These notes report only estimates from a machine-learned model of what the named methods would give, not calculations or measurements. Some random noise has been added.

Surrogate r2SCAN impurity-modified work of separation for the Pt(111)/YOF(0001) interface after the addition of S at a dose of 9.2e14 cm^-2 (remark: not checked against measurements): 0.0 J m-2.
With the surrogate r2SCAN functional, the relaxed work of separation (cost per unit area of detaching the film, with the impurity on the more favourable face) for the Os(0001)/Pd2Si(11-21) interface with Cr at an areal density of 11.3 nm^-2 (remark: not checked against measurements) works out to 3.8 J m-2.
As for a film of Ir(001) on Pd2Si(10-11) with C at 3/4 monolayer coverage at the interface (remark: not checked against measurements), the relaxed separation work (lower of the values for leaving the impurity on the film or on the substrate) with surrogate r2SCAN comes out at 1.67 J m-2.
The value we adopt for the surrogate r²SCAN+rVV10 relaxed work of separation of an overlayer of V(110) on NiSi2(110) with O at an areal density of 7.3 nm^-2 at the buried interface (remark: this method has passed no lab check, and failed one on pairs that react) is about 1.3 J m-2.
[surrogate r2SCAN] The film-substrate work of separation (including relaxation, with the impurity remaining on the surface where it is more stable) for Rh(111) bonded to corundum-structured In2O3(0001) with 1.4e15 Si atoms per square centimetre in between (remark: not checked against measurements) is 1.46 J m-2.
In the case of Au(001) bonded to NiSi(011) with 6.0e14 atoms/cm² of Cl in between (remark: this method has passed no lab check, and failed one on pairs that react), the separation energy per unit area (after relaxation, impurity kept on the side that minimizes the energy) from surrogate r²SCAN+rVV10 is about 0.49 J m-2.
Our surrogate r²SCAN+rVV10 estimate of the interfacial work of separation (both surfaces relaxed, impurity retained by the one that binds it more strongly) for IrO2(101) coated with Rh(111), with 3/4 ML of C at the boundary (remark: this method has passed no lab check, and failed one on pairs that react) is about 3.0 J m-2.
Here the relaxed work of separation for Bi(0001) on WO3(-101) with 1.4e15 S atoms per square centimetre where the two meet (remark: this method failed a lab check: a work of adhesion's change between two substrates) is given by surrogate r²SCAN+rVV10 as 0.29 J m-2.
The surrogate r2SCAN value of the work of separation (relaxed, with the impurity staying on whichever surface gives the lower energy) for the interface between Ag(111) and ZrN(001) containing 8.6 H atoms per square nanometre (remark: not checked against measurements) is about 1.3 J m-2.
For Ru(0001)/corundum-structured In2O3(0001) with 0.23 ML of B between film and substrate (remark: not checked against measurements), surrogate r2SCAN gives the relaxed work of separation (cost per unit area of detaching the film, with the impurity on the more favourable face) as 1.8 J m-2.
With the surrogate r²SCAN+rVV10 functional, the work of separation after relaxation for Nb(110) on PtCoO2(01-12) with 4.3 Mn atoms per square nanometre between them (remark: this method has passed no lab check, and failed one on pairs that react) works out to 3.8 J m-2.
What does surrogate r2SCAN give for the work of separation (relaxed separated slabs minus the joined interface, per unit area, with the impurity on its preferred side) of the Mo(110)-on-B-ended TiB2(0001) interface carrying 11.1 atoms/nm² of Al (remark: not checked against measurements)? 3.6 J m-2.
What does surrogate r2SCAN give for the relaxed interfacial work of separation of a film of Ir(111) on B-ended TiB2(0001) with an amount of B equivalent to 2/3 ML at the interface (remark: not checked against measurements)? about 3.4 J m-2.
For the Cr(110)/tetragonal zirconia-structured HfO2(101) interface with 8.0e14 B atoms per square centimetre (remark: not checked against measurements), the work of separation after relaxation at the surrogate r2SCAN level of theory is 1.08 J m-2.
For the interfacial work of separation for a film of Hf(0001) on LiCl(001) with 4.7 atoms of N per square nanometre at the interface (remark: this method failed a lab check: a work of adhesion's change between two substrates), the surrogate r²SCAN+rVV10 value is 0.5 J m-2.
Surrogate r²SCAN+rVV10 | PdCoO2(01-12) covered first with H at a dose of 1.2e15 cm^-2 and then with Fe(110) (remark: this method has passed no lab check, and failed one on pairs that react) | separation energy per unit area (after relaxation, impurity kept on the side that minimizes the energy) | about 2.05 J m-2
Next is Re(0001) on rutile-structured TiO2(101) with N at a coverage of 0.87 ML where the two meet (remark: this method failed a lab check: a work of adhesion's change between two substrates), where surrogate r²SCAN+rVV10 puts the relaxed work of separation at about 0.5 J m-2.
